# Surrogate-model predictions for materials that may not exist (not first-principles results)

At the ML-r2SCAN level, Ag2 Au4 Pd1 (No. 65) shows a density of states at the Fermi level with spin-orbit coupling of 0.30 per eV per atom. According to ML-r2SCAN, As1 Cu1 Ni5 P2 Si1 (No. 187) has a density of states at the Fermi level with spin-orbit coupling of 0.49 per eV per atom. At the ML-r2SCAN level, Hf6 O1 Te5 (No. 12) shows a density of states at the Fermi level with spin-orbit coupling of 0.30 per eV per atom. At the ML-r2SCAN level, Hf2VMn5B2 (P4/mbm) shows a density of states at the Fermi level with spin-orbit coupling of 0.48 per eV per atom. According to ML-r²SCAN+rVV10, Ba4VY4 (P42/nmc) has a density of states at the Fermi level with spin-orbit coupling of 0.8 per eV per atom. At the ML-r2SCAN level, Ga1 P1 Pt2 Tm1 (No. 129) shows a density of states at the Fermi level with spin-orbit coupling of 0.42 per eV per atom. At the ML-r2SCAN level, Bi4 Mo12 Rb1 W30 (No. 123) shows a density of states at the Fermi level with spin-orbit coupling of 0.40 per eV per atom. According to ML-r2SCAN, Al13 Co1 Cr1 Ta4 Ti9 (No. 47) has a density of states at the Fermi level with spin-orbit coupling of 0.62 per eV per atom.